* TlPbInBr$_{6}$ (P$\bar{3}$1c): ML-r²SCAN+rVV10 shifted to the HSE06 gap efficiency of an ideal solar cell 0.5 μm thick by direct absorption 1.5 %